Estimates, from a fitted model

# ML-estimated total thermal conductivity [W/(m K)]; ML-estimated highest phonon frequency [cm⁻¹]; ML-estimated bulk modulus B [GPa]
MgSnSe3: 1.5 279 44.1
SrFPbFeS3: 1.2 426 47.7
Fe2Mo2O9: 3.2 963 66
SrAlAu3: 18 258 86
Ca1.008Mg0.984Fe0.005Mn0.003Ge1.94Si0.06O6: 4.4 904 112
Cd0.7Sr0.3F2: 1.9 370 78
NaAgTe: 0.61 159 32.5
CaMgSiS4: 1.9 544 50
Li0.4Ag0.6GaS2: 1.4 416 59
Ga2S2.7Se0.3: 2.2 403 45.2
Hf2CoSe5: 2.1 239 49.2
MgAsS3: 2.2 439 32.7
Nb4SiS4: 3.5 479 121
CdAsSiP: 6.5 470 78
Pb0.94Sn0.06S: 1.5 86.9 52
Sm2V0.04Co2.96Pb5: 3.0 201 80
Sr3Al2As4: 1.9 350 49.5
Ag2PbS2: 0.39 258 49.8
ZrHg2P12: 2.3 495 58
EuInAs: 1.8 183 43.8
Pr3Nd4Sc3Ni2O17: 1.9 700 159
Ca2Zn3Si2Sb2P4: 2.4 442 63
ScErYbLuSi4O14: 3.9 1088 160
MnYSe3: 1.4 234 59